These calculated values have been blurred a little, so none is exact

wurtzite AlN, Mg-on-Al substitution in the first coordination shell of one Li atom in place of a host Al atom by approximate HSE06 => thermodynamic charge transition level (+1/0) from the valence band 0.01 eV
anatase TiO2 (I41/amd), N on O's site by approximate HSE06 (remark: the host may rearrange around N_O(+7); N_O(+7) may not be converged) => +7/+5 charge-state transition energy above the VBM 1.36 eV
MgO (Fm-3m), single H interstitial and an extra H atom between lattice sites side by side by approximate HSE06 => E(0/-2) − E_VBM 5.88 eV
Hf0.5Zr0.5O2 in hafnia's polar orthorhombic form, with Hf and Zr in alternate (001) planes, lanthanum on the zirconium site beside an aluminum atom occupying a zirconium site by approximate HSE06 (remark: the host may rearrange around Al_Zr–La_Zr(0)) => transition level above valence band (0/-2) 1.36 eV
bixbyite In2O3, C on O's site next to W on In's site by approximate HSE06 (remark: C_O–W_In(+6) has rearranged away from the named sites; the host may rearrange around C_O–W_In(+6); C_O–W_In(+6) may not be converged; C_O–W_In(+5) has rearranged away from the named sites; the host may rearrange around C_O–W_In(+5); C_O–W_In(+5) may not be converged; a level of C_O–W_In may be missing) => location of ε(+6/+5) above the valence band edge 0.97 eV
3C-SiC, single C vacancy immediately neighbouring the V_C defect by approximate HSE06 => +1/0 level relative to the VBM 1.8 eV
SiGe, ordered as zinc blende (the real alloy is random), P at a site normally held by Ge directly beside P substituting for Ge by approximate HSE06 (remark: P_Ge–P_Ge(0) can rearrange into a lower defect; P_Ge–P_Ge can rearrange into a lower defect) => position of the +1/0 level above the VBM 1.23 eV
cubic Sc2O3, Mg occupying one Sc site immediately neighbouring a vacant Sc site by approximate HSE06 => thermodynamic charge transition level (0/-1) from the valence band 0.93 eV
α-Al2O3 (R-3c), Cl on O's site next to a vacancy of O by approximate HSE06 => transition level above valence band (+1/0) 6.58 eV
β-Ga2O3, complex of an iron atom occupying a gallium site and nitrogen substituting for oxygen by approximate HSE06 => position of the +1/0 level above the VBM 1.58 eV
monoclinic HfO2, Mg_Hf-Si_Hf complex by approximate HSE06 (remark: the host may rearrange around Mg_Hf–Si_Hf(+1); a lower state of Mg_Hf–Si_Hf(+1) may be missing; the host may rearrange around Mg_Hf–Si_Hf(0)) => transition level above valence band (+1/0) 1.04 eV
diamond cubic Si (Fd-3m), nearest-neighbor pair of tellurium at a silicon site and a tin atom occupying a silicon site by approximate HSE06 => E(+2/+1) − E_VBM 1.04 eV
quartz (SiO2) (P3221), nearest-neighbour pair of the C-on-O substitution and an extra H atom between lattice sites by approximate HSE06 => +1/0 ionization level above the VBM 1.59 eV
2H-MoS2, vacancy of S next to a vacancy of S by approximate HSE06 => 0/-1 level, VBM-referenced 1.01 eV
diamond, B substituting for C and the Si_C substitutional defect on neighbouring sites by approximate HSE06 => transition level above valence band (+1/0) -0.48 eV
cuprite Cu2O, Zn at a Cu site beside a Cl atom occupying an O site by approximate HSE06 => +1/0 thermodynamic level (from VBM) 0.47 eV
monoclinic ZrO2, complex of fluorine at an oxygen site and fluorine on the oxygen site by approximate HSE06 (remark: at or just beyond a band edge in HSE06) => E(0/-1) − E_VBM 5.22 eV
ZnTe (F-43m), Cl on Te's site by approximate HSE06 (remark: the host may rearrange around Cl_Te(-1)) => transition level above valence band (+1/-1) 1.86 eV
wurtzite GaN, complex of an extra F atom between lattice sites and substitutional Li on the Ga site at nearest-neighbour separation by approximate HSE06 (remark: Li_Ga–F_i(0) can rearrange into a lower defect; Li_Ga–F_i can rearrange into a lower defect) => transition level above valence band (0/-1) 1.67 eV
InGaZnO4 (P2/m), N-on-O substitution next to W on the In sublattice, an ordered alloy by approximate HSE06 => transition level above valence band (+2/+1) 2.63 eV
rhombohedral LaAlO3 (R-3c), Ca on La's site next to Si on Al's site by approximate HSE06 => +1/0 level, VBM-referenced -0.07 eV
zinc-blende AlAs, substitutional Be on the Al site adjacent to the Al vacancy by approximate HSE06 (remark: Be_Al–v_Al can rearrange into a lower defect) => ε(-3/-4) above the valence band maximum 2.17 eV
hexagonal La2O3, V_O-V_O pair by approximate HSE06 => (+2/+1) level measured from the valence band maximum 3.62 eV
sinoite (Si2N2O), N substituting for O next to N in place of one O atom by approximate HSE06 => thermodynamic +1/0 level above the valence band 1.84 eV